Learned estimates of DFT results for materials that may not exist:

With ML-r²SCAN+rVV10, we obtain for the (101) surface of KTeCl3 [Pnma] (from the bulk band edges) an E_vac − E_CBM of 3.54 eV.
Calculations on ZnBe2O6(111) surface [No. 136] (from the bulk band edges) with ML-r²SCAN yield an E_vac − E_CBM of 3.31 eV.
With ML-HSE, we obtain for SrMnSi2O6(110) surface [No. 15] (from the bulk band edges) an E_vac − E_CBM of 1.79 eV.
Calculations on LiNb3O8(021) surface [No. 61] (from the bulk band edges) with ML-HSE yield an E_vac − E_CBM of 4.86 eV.
With ML-HSE, we obtain for RbInP2S6(10-1) surface [No. 4] (from the bulk band edges) an E_vac − E_CBM of 3.32 eV.
With ML-r²SCAN+U, we obtain for Sr2MgAu6O12(11-23) surface [No. 148] (from the bulk band edges) an E_vac − E_CBM of 4.22 eV.
Calculations on La3NbO7(001) surface [No. 4] (from the bulk band edges) with ML-HSE yield an E_vac − E_CBM of 1.14 eV.
With ML-HSE, we obtain for CdAlAsSe(11-20) surface [No. 160] (from the bulk band edges) an E_vac − E_CBM of 3.89 eV.
Calculations on Ca4Mg(CN2)4F2(10-1) surface [No. 14] (from the bulk band edges) with ML-r²SCAN yield an E_vac − E_CBM of 1.25 eV.
Calculations on the (11-21) surface of Li2Pt(OH)6 [P-3] (from the bulk band edges) with ML-r²SCAN yield an E_vac − E_CBM of 2.33 eV.
Calculations on Ca2VO3(10-10) surface [No. 164] (from the bulk band edges) with ML-r²SCAN+U yield an E_vac − E_CBM of 1.19 eV.
With ML-r²SCAN, we obtain for SrMgF4(01-15) surface [No. 166] (from the bulk band edges) an E_vac − E_CBM of 1.02 eV.